Neural-network predictions for known or invented materials.

| Crystal | Symmetry | Theory | Plasma frequency ωp [eV] |
|---|---|---|---|
| Hf2ZrTa3V12 | P3m1 | ML-r²SCAN | 2.18 |